Machine-learning estimates, not calculations

Compound & Theory & Work of separation (WoS) [J m-2] \\
\hline
PtSb(10-10)/Nb3Se4(10-10) interface & ML-r2SCAN+rVV10 & 1.1 \\